Compound, Space group, Case, Theory, Remark, Result
In0.125Ga0.875As0.1875Sb0.8125/Hg0.125Cd0.875S on Al0.9375Ga0.0625As(110), -, -, ML-HSE06 + spin-orbit coupling, this method failed a lab check, conduction band offset ΔEc (positive if lower in In₀.₁₂₅Ga₀.₈₇₅As₀.₁₈₇₅Sb₀.₈₁₂₅) -0.44 eV
Al₂InP₃, Cc, P-on-Al antisite defect, ML-HSE06, further charges may be stable, (1+/0) thermodynamic transition level above the valence band edge 1.49 eV
SGaPd₂, P4/mmm, -, ML-r2SCAN, -, B0 114 GPa
OsSi2Te2, Cm, -, ML-r2SCAN, -, B0 99 GPa
La₂Co₃Pa, Cmmm, -, ML-r2SCAN, -, plasma energy ħω_p 3.50 eV
Tl5In3Se8, P-42m, In on Se's site, ML-HSE06, further charges may be stable, (1+/0) thermodynamic transition level above the valence band edge 0.88 eV
TiNi8Ga3, Pmma, (001) surface, ML-r2SCAN, -, electron work function 4.77 eV
Hf₂KCs₃O₆ (111) surface, Pmc2₁, from the bulk band edges, ML-HSE06, -, ionization potential (IP) 4.27 eV
β-AlGaO₃/β-Al₀.₇₅In₀.₂₅GaO₃ heterojunction (substrate: β-Al₀.₅Ga₁.₅O₃(010)), -, -, an ML model of a dielectric-dependent hybrid + spin-orbit coupling, this method failed a lab check, valence band offset ΔEv (positive if lower in β-Al₀.₇₅In₀.₂₅GaO₃) -0.04 eV
Pt₃Si(101̄) [C2/m] deposited on WO₃(001) [P4/nmm], -, -, ML-r2SCAN+rVV10 with HSE06 band edges, this method failed a lab check, electron Schottky barrier -0.63 eV
La₅O₁₀Te₂I₃, P1, -, "ML-HSE06, on the structure from r2SCAN", -, high-frequency dielectric constant 4.09
a-Nb₀.₇₃Si₀.₂₇O₂.₃₆₅, -, -, ML-r2SCAN+rVV10, a learned potential made the glass, formation energy E_f -2.86 eV atom⁻¹